Estimates for ideal, clean interfaces

[ML-predicted r2SCAN+rVV10] L12 ScRh₃(111) covered by hexagonal CuS(0001): work of separation (WoS) = 2.95 J/m²
[ML-predicted r2SCAN+rVV10] pyrochlore Bi₂Ru₂O₇(110) covered by hexagonal Ti₅Si₃(10-10): work of separation (WoS) = 5.3 J/m²
[ML-predicted r2SCAN+rVV10] antiperovskite Na₃OCl(110) covered by orthorhombic GdAlO₃(001): work of separation (WoS) = 1.1 J/m²
[ML-predicted r2SCAN+rVV10] hexagonal ZrB₂(10-11) covered by MoSi2-type TaNi₂(112): work of separation (WoS) = 4.58 J/m²
[ML-predicted r2SCAN+rVV10] orthorhombic SrNbO₃(010) covered by monoclinic HfTe₃(001): work of separation (WoS) = 1.43 J/m²
[ML-predicted r2SCAN+rVV10] trigonal CuScS₂(11-20) covered by trigonal MgCl₂(0001): work of separation (WoS) = 0.25 J/m²
[ML-predicted r2SCAN+rVV10] Pm-3m K3OI(110) on R-3c InF3(01-12): work of separation (WoS) = 0.56 J/m²
[ML-predicted r2SCAN+rVV10] Pm-3n Nb3Pt(100) on Pnma Sb2S3(100) (remark: this method failed a lab check: work of separation): work of separation (WoS) = 2.86 J/m²
[ML-predicted r2SCAN+rVV10] hexagonal Nb₄AlC₃(0001) covered by cubic LaSe(100): work of separation (WoS) = 1.84 J/m²
[ML-predicted r2SCAN+rVV10] cubic Ni₃Ge(111) covered by cubic SrHg(111): work of separation (WoS) = 2.01 J/m²
[ML-predicted r2SCAN+rVV10] Ga(010)/Co-terminated CoSi(111) (FeSi type) (remark: this method has passed no lab check, and failed one on pairs that react): interfacial cleavage energy = 2.48 J/m²
[ML-predicted r2SCAN+rVV10] tetragonal PbTiO₃(100) covered by FeB-type ZrGe(010) (remark: this method failed a lab check: work of separation): work of separation (WoS) = 1.7 J/m²
[ML-predicted r2SCAN+rVV10] tetragonal AgLaOS(102) covered by hexagonal TaSi₂(0001) (remark: this method failed a lab check: work of separation): work of separation (WoS) = 1.63 J/m²
[ML-predicted r2SCAN+rVV10] fcc Ni(110) covered by tetragonal Hf₃Ge₂(110): work of separation (WoS) = 4.56 J/m²
[ML-predicted r2SCAN+rVV10] hexagonal WSe₂(0001) covered by rock-salt KI(110): work of separation (WoS) = 0.21 J/m²
[ML-predicted r2SCAN+rVV10] Au(001)/ReB₂(11−20) (rhenium diboride type) (remark: this method has passed no lab check, and failed one on pairs that react): interfacial cleavage energy = 3.11 J/m²
[ML-predicted r2SCAN+rVV10] tetragonal KN₃(001) covered by bcc W(100) (remark: this method failed a lab check: work of separation): work of separation (WoS) = 2.07 J/m²
[ML-predicted r2SCAN+rVV10] cubic InAs(110) covered by C15 YRh₂(110) (remark: this method failed a lab check: work of separation): work of separation (WoS) = 2.33 J/m²
[ML-predicted r2SCAN+rVV10] monoclinic As₂Te₃(001) covered by rhombohedral SrSn₂As₂(0001) (remark: this method failed a lab check: work of separation): work of separation (WoS) = 0.4 J/m²
[ML-predicted r2SCAN+rVV10] Pm-3m CuAu3(100) on P63/mmc Cr2AlC(0001): work of separation (WoS) = 3.86 J/m²
[ML-predicted r2SCAN+rVV10] R-3 BiI3(0001) on P-3m1 SrMg2Bi2(0001): work of separation (WoS) = 0.25 J/m²
[ML-predicted r2SCAN+rVV10] orthorhombic MgGeN₂(010) covered by orthorhombic Rb₂S₃(010): work of separation (WoS) = 1.04 J/m²
[ML-predicted r2SCAN+rVV10] cubic SrMg(111) covered by tetragonal YB₄(110): work of separation (WoS) = 2.7 J/m²
[ML-predicted r2SCAN+rVV10] orthorhombic Si₂N₂O(010) covered by trigonal Ti₂O(01-11) (remark: this method failed a lab check: work of separation): work of separation (WoS) = 2.43 J/m²
[ML-predicted r2SCAN+rVV10] CuPd(110) on V-ended V3Si(001) (A15 structure) (remark: this method has passed no lab check, and failed one on pairs that react): interfacial cleavage energy = 3.87 J/m²
[ML-predicted r2SCAN+rVV10] 1T-PtTe₂(0001) covered by L12 ThRh₃(100): work of separation (WoS) = 2.5 J/m²
[ML-predicted r2SCAN+rVV10] cubic NaCl(110) covered by hexagonal PtSb(10-11) (remark: this method failed a lab check: work of separation): work of separation (WoS) = 0.51 J/m²
[ML-predicted r2SCAN+rVV10] Ruddlesden-Popper Ba₂ZrS₄(001) covered by cubic Nb₃Pt(110) (remark: this method failed a lab check: work of separation): work of separation (WoS) = 1.6 J/m²
[ML-predicted r2SCAN+rVV10] Au(001) on Y2Si2O7(111) (thortveitite structure) (remark: this method failed a lab check: a work of adhesion's change between two substrates): interfacial cleavage energy = 0.68 J/m²
[ML-predicted r2SCAN+rVV10] tetragonal CoPt(100) covered by hexagonal NbSi₂(10-11): work of separation (WoS) = 4.52 J/m²
[ML-predicted r2SCAN+rVV10] hexagonal Zr(0001) covered by tetragonal Mo₃B₂(201): work of separation (WoS) = 4.67 J/m²
[ML-predicted r2SCAN+rVV10] P63/mmc Ru2B3(10-10) on I-42d CuInSe2(101) (remark: this method failed a lab check: work of separation): work of separation (WoS) = 1.66 J/m²